# Surrogate-model predictions for materials that may not exist (not simulated directly)

compound; symmetry; theory; daylight through a 10 nm film [%]
Sn4AuIn; C2/m; ML-r²SCAN; 14